Machine-learning estimates for possibly hypothetical materials (not simulated directly)

1. Hf2TeO7 (P21/c, monoclinic): ML-HSE06 reflectance below the gap 0.109